Crystal	Theory	Remark	Result
SrMg2N2(0001) on Ba3MgNb2S9(01-11) [P-3m1]	ML-r²SCAN+rVV10 with HSE06 band edges	-	valence band offset of SrMg2N2 with respect to Ba3MgNb2S9 0.47 eV
Sr3P2O8(01-12) on SrZnF4(001)	ML-r²SCAN+rVV10 with HSE06 band edges	-	valence band offset of Sr3P2O8 with respect to SrZnF4 2.34 eV
SrMg2Sb2(0001) on SrTiN2(001)	ML-r²SCAN+rVV10 with HSE06 band edges	-	valence band offset of SrMg2Sb2 with respect to SrTiN2 1.14 eV
Na2Te(111) on MgAl2O4(111), coincidence cell 2	ML-r²SCAN+rVV10 with HSE06 band edges	-	valence band offset of Na2Te with respect to MgAl2O4 1.73 eV
rhombohedral Ga2O3(10-11) on CdTe(110)	ML-r²SCAN+rVV10 with HSE06 band edges	-	valence band offset of Ga2O3 with respect to CdTe -3.00 eV
RbBr(100) on InS(010)	ML-r²SCAN+rVV10 with HSE06 band edges	-	valence band offset of RbBr with respect to InS -1.11 eV
MgBe2N2(10-11) on SrNb2O6(010)	ML-r²SCAN+rVV10 with HSE06 band edges	-	valence band offset of MgBe2N2 with respect to SrNb2O6 2.86 eV
SrTiN2(001) on Bi2In4S9(001)	ML-r²SCAN+rVV10 with HSE06 band edges	-	valence band offset of SrTiN2 with respect to Bi2In4S9 1.04 eV
F-43m BeS(110) on P63/mmc BN(0001)	ML-r²SCAN+rVV10 with HSE06 band edges	-	valence band offset of BeS with respect to BN -0.35 eV
AgInO2(01-12) on AlP(110)	ML-r²SCAN+rVV10 with HSE06 band edges	-	valence band offset of AgInO2 with respect to AlP -0.75 eV
ZrS3(001) on Zn2SnO4(011) [spinel (111)], coincidence cell 2	ML-r²SCAN+rVV10 with HSE06 band edges	-	valence band offset of ZrS3 with respect to Zn2SnO4 -0.23 eV
Fm-3m MgSe(100) on F-43m ZnS(110)	ML-r²SCAN+rVV10 with HSE06 band edges	-	valence band offset of MgSe with respect to ZnS 0.43 eV
ε-GaSe(0001) on TaON(100)	ML-r²SCAN+rVV10 with HSE06 band edges	-	valence band offset of GaSe with respect to TaON 2.18 eV
BeS(111)B on Ba2PCl(01-12), coincidence cell 2	ML-r²SCAN+rVV10 with HSE06 band edges	-	valence band offset of BeS with respect to Ba2PCl -1.83 eV
CsS(101) on cubic HfO2(110)	ML-r²SCAN+rVV10 with HSE06 band edges	-	valence band offset of CsS with respect to HfO2 1.11 eV
Cmc21 BaZnF4(010) on I-42d CuGaTe2(110)	ML-r²SCAN+rVV10 with HSE06 band edges	-	valence band offset of BaZnF4 with respect to CuGaTe2 -4.92 eV
Ga2Te5(101) on CeO2(110)	ML-r²SCAN+rVV10 with HSE06 band edges	-	valence band offset of Ga2Te5 with respect to CeO2 2.23 eV
Pnma Cs2S(100) on I4/mmm Ca4P2O(001)	ML-r²SCAN+rVV10 with HSE06 band edges	-	valence band offset of Cs2S with respect to Ca4P2O -1.06 eV
KNiF3(100) on SrN2O6(100)	ML-r²SCAN+rVV10 with HSE06 band edges	-	valence band offset of KNiF3 with respect to SrN2O6 0.92 eV
SrGd2O4(100) on TiO2(101) [P42/mnm], coincidence cell 2	ML-r²SCAN+rVV10 with HSE06 band edges	4f levels left out	valence band offset of SrGd2O4 with respect to TiO2 0.39 eV
Si3Ge(110) [diamond structure (100)] on Ge(100)	ML-r²SCAN+rVV10 with HSE06 band edges	-	valence band offset of Si3Ge with respect to Ge -0.52 eV
Sr2Ta2O7(010) on ZnWO4(010)	ML-r²SCAN+rVV10 with HSE06 band edges	-	valence band offset of Sr2Ta2O7 with respect to ZnWO4 0.00 eV
RuSi(100) on Ga2Se3(010), coincidence cell 2	ML-r²SCAN+rVV10 with HSE06 band edges	-	valence band offset of RuSi with respect to Ga2Se3 0.74 eV
ZnGa2O4(100) on Sm2O2Te(101), coincidence cell 2	ML-r²SCAN+rVV10 with HSE06 band edges	4f levels left out	valence band offset of ZnGa2O4 with respect to Sm2O2Te -3.50 eV
F-43m BeS(100) on Fm-3m MgO(100)	ML-r²SCAN+rVV10 with HSE06 band edges	-	valence band offset of BeS with respect to MgO 2.07 eV
ThOS(001) on KCl(100)	ML-r²SCAN+rVV10 with HSE06 band edges	-	valence band offset of ThOS with respect to KCl 1.49 eV
RbCaF3(100) on cubic ZnS(111)A, coincidence cell 2	ML-r²SCAN+rVV10 with HSE06 band edges	-	valence band offset of RbCaF3 with respect to ZnS -3.94 eV
Ga2Se3(010) on rhombohedral Al2O3(0001)	ML-r²SCAN+rVV10 with HSE06 band edges	-	valence band offset of Ga2Se3 with respect to Al2O3 2.42 eV
K2MgH4(001) on MgPdF6(21-3-2)	ML-r²SCAN+rVV10 with HSE06 band edges	-	valence band offset of K2MgH4 with respect to MgPdF6 2.91 eV
KBr(100) on GdTaO4(001)	ML-r²SCAN+rVV10 with HSE06 band edges	4f levels left out	valence band offset of KBr with respect to GdTaO4 0.82 eV
YCuO2(10-10) on GeS(001)	ML-r²SCAN+rVV10 with HSE06 band edges	-	valence band offset of YCuO2 with respect to GeS -1.05 eV
Fm-3m CeO2(111) on P4/nmm Ba2OTe(001)	ML-r²SCAN+rVV10 with HSE06 band edges	-	valence band offset of CeO2 with respect to Ba2OTe -2.34 eV